Machine-learning estimates, not calculations

| compound | symmetry | system | theory | remark | result |
|---|---|---|---|---|---|
| polar orthorhombic HfO2 | Pca2_1, No. 29 | nearest-neighbor Na_i–C_Hf pair | surrogate hybrid DFT (HSE06) | shallow levels aren't counted | transition level (6−/5−) above Ev 6 eV |
| low quartz (SiO2) | - | nearest-neighbor Cr_i–F_O pair | ML-predicted hybrid DFT (HSE06) | - | complex binding energy (EF at the CBM, energy cost of separating the pair) 0.47 eV |
| A-type La2O3 | - | nearest-neighbor Cl_i–Si_La pair | ML-estimated hybrid DFT (HSE06) | shallow levels aren't counted | transition level (2+/4+) above Ev 0.38 eV |
| hafnon (HfSiO4) | - | nearest-neighbor Si_O–Nb_Si pair | estimated hybrid DFT (HSE06) | shallow levels aren't counted | triple acceptor level (3−/2−) below Ec 0.83 eV |
| HfZrO4 | Pc | Be on Zr's site next to interstitial Be, an ordered alloy | ML-estimated hybrid DFT (HSE06) | - | complex binding energy (Fermi level at the host's own trapped hole's level, energy cost of separating the pair) 0.84 eV |
| ZnSe | F-43m | Hf migration by the interstitial mechanism, zinc-blende, charge +2 | surrogate DFT (r2SCAN) | - | migration barrier 1.39 eV |
| monoclinic ZrO2 | P21/c | Al on Zr's site next to Si on Zr's site | ML-estimated hybrid DFT (HSE06) | shallow levels aren't counted | transition level (3−/−) above Ev 5.05 eV |
| CdTe | - | nearest-neighbor H_i–C_Te pair | surrogate hybrid DFT (HSE06) | shallow levels aren't counted | transition level (−/+) above Ev 0.21 eV |
| zinc-blende Si0.5Ge0.5 | F-43m, No. 216 | nearest-neighbor K_Si–As_Si pair, ordered alloy | ML-predicted hybrid DFT (HSE06) | shallow levels aren't counted | donor level (0/+) above Ev 0.21 eV |
| tetragonal SrTiO3 | - | migration of the N interstitial, +5 charge state | surrogate DFT (r2SCAN) | - | migration barrier 1.78 eV |
| Ag | - | vacancy-assisted diffusion of substitutional Lu on Ag sites | ML-estimated DFT (r2SCAN) | - | migration barrier 0.82 eV |
| InGaZnO4 | P2/m, No. 10 | nearest-neighbor Ta_Zn–Sr_Zn pair, ordered alloy | surrogate hybrid DFT (HSE06) | - | complex binding energy (neutral pair from neutral constituents, energy cost of separating the pair) 0.12 eV |
| α-Al2O3 | R-3c, No. 167 | vanadium interstitial defect neighboring a Fe interstitial defect | estimated hybrid DFT (HSE06) | shallow levels aren't counted | double donor level (+/2+) below Ec 3.69 eV |
| CaF2 | Fm-3m | Pd migration by the interstitial mechanism, fluorite-type, charge 0 | ML-hybrid DFT (HSE06) | - | migration barrier 0.76 eV |
| fluorite-type NiSi2 | - | vacancy-assisted diffusion of substitutional O on Ni sites | ML-predicted DFT (r2SCAN) | - | migration barrier 2.89 eV |
| GaN | - | nearest-neighbor Ti_Ga–Hf_Ga pair | ML-predicted hybrid DFT (HSE06) | shallow levels aren't counted | double donor level (+/2+) above Ev 2.32 eV |
| 2H-WSe2 | - | nearest-neighbor Cd_W–C_W pair | ML-predicted hybrid DFT (HSE06) | shallow levels aren't counted | acceptor level (−/0) below Ec 1.01 eV |
| beta-Si3N4 | P63/m | B on Si's site next to C on Si's site | estimated hybrid DFT (HSE06) | - | complex binding energy (EF at the CBM, energy cost of separating the pair) -1.35 eV |
| 2H-MoS2 | P63/mmc | Cl on S's site next to In on Mo's site | surrogate hybrid DFT (HSE06) | - | complex binding energy ((Cl_S–In_Mo)^{-} from Cl_S^{+} + In_Mo^{2-}, energy cost of separating the pair) 1.36 eV |
| GaAs | - | nearest-neighbor F_i–Li_Ga pair | ML-predicted hybrid DFT (HSE06) | shallow levels aren't counted | acceptor level (−/0) above Ev 0.2 eV |
| alpha-SnO | P4/nmm, No. 129 | nearest-neighbor Ge_Sn–Al_Sn pair | ML-estimated hybrid DFT (HSE06) | - | complex binding energy (EF at the CBM, energy cost of separating the pair) -0.02 eV |
| bixbyite In2O3 | Ia-3, No. 206 | nearest-neighbor S_O–S_O pair | ML-estimated hybrid DFT (HSE06) | - | complex binding energy ((S_O–S_O)^{0} from S_O^{0} + S_O^{0}, energy cost of separating the pair) 0.21 eV |
| AlN | - | nearest-neighbor Y_Al–P_N pair | ML-estimated hybrid DFT (HSE06) | shallow levels aren't counted | transition level (3+/4+) above Ev 0.34 eV |
| 4H-SiC | - | nearest-neighbor Zn_Si–C_Si pair | ML-hybrid DFT (HSE06) | - | complex binding energy (neutral pair from neutral constituents, energy cost of separating the pair) 0.36 eV |